Estimates, from a fitted model

Columns: ML-estimated Debye temperature Θ_D [K]; ML-estimated melting point [K]; ML-estimated bulk modulus [GPa]; ML-estimated atomic volume [Å³]
GdMg3Au: 240 1123 57 22.8
Cd2SrFe2: 210 1031 54 22.0
CSn2: 310 964 90 20.7
tetragonal CaSi3Ru [I4mm]: 410 1448 100 17.22
BiAg2: 160 807 73 21.4
Yb4Al2O9: 450 2460 150 12.71
Pd4Ru5: 410 1784 250 14.08
KNbSnTe3: 160 1087 28 31.7
CdCo3C [Pm-3m]: 420 1338 180 11.28
NdMnGa2: 290 1369 80 19.68
Li0.88Nb3O0.7N3.3: 460 2185 230 10.76
Ga20SV4: 300 883 80 17.04
Mg4SiGe3P8: 400 1359 74 21.5
Hf4Ga3: 290 1871 130 18.98
W3Re2Si3: 350 2403 290 14.01
TbFePO: 380 1923 120 14.93